# Machine-learning estimates for real and hypothetical materials (not simulated directly)

CoPtBi2 (P-3m1) by ML-OFR2 → theoretical density 13.3 g/cm^3